Output of a DFT surrogate for materials that may not exist (not simulated directly).

ML-r2SCAN+rVV10 gives NaC3NH4I (No. 2) (remark: without LO-TO splitting) a top zone-centre optical mode of 3414 1/cm. ML-PBEsol+U gives Y2S3 (No. 167) (remark: without LO-TO splitting) a top zone-centre optical mode of 325 1/cm. ML-r2SCAN+rVV10 gives Si3P4 (No. 121) (remark: without LO-TO splitting) a top zone-centre optical mode of 516 1/cm. ML-r²SCAN predicts that NbRuLa (F-43m) (remark: without LO-TO splitting) has a top zone-centre optical mode of 180 1/cm. ML-r2SCAN+rVV10 gives AlTlAg2Se4 (No. 82) (remark: without LO-TO splitting) a top zone-centre optical mode of 356 1/cm. ML-r2SCAN+U+rVV10 gives MgCr2Br12 (P-1) (remark: without LO-TO splitting) a top zone-centre optical mode of 305 1/cm. ML-r²SCAN gives InLiTe2 (No. 33) (remark: without LO-TO splitting) a top zone-centre optical mode of 318 1/cm. ML-r²SCAN predicts that PdSc3LaAc3 (No. 5) (remark: without LO-TO splitting) has a top zone-centre optical mode of 191 1/cm.